# Machine-learning estimates

When YVO$_{4}$(100) covered by Cd(0001) is calculated with ML-r2SCAN+rVV10 with HSE06 band edges, the Schottky barrier height for electrons is 0.25 eV.